Surrogate-model predictions

{"compound": "pyrite-type PtAs2(110) on a cubic BaZrO3(110) substrate", "method": "ML-r²SCAN+rVV10", "ideal work of separation (W_sep) [J/m2]": 1.27}